## Li3Pu2Si (10-12) (P6_3/mmc)
an ML model of the study of adsorption in HSE06+D4 (starting from r2SCAN's structures) results
O adsorption energy (HSE06+D4): -2.74 eV

## GaCo5Li2B2 (3 1 0) (P4/mbm)
ML-r2SCAN meta-GGA results
work function: 3.92 eV

## BiMo3 (0 0 1) (Pmma)
ML-r2SCAN+rVV10 results
work function: 4.10 eV

## Mg3Pt in contact with a-HfO2
ML-r2SCAN meta-GGA results
remark: a learned potential made the glass
unrelaxed work of separation: 2.01 J m-2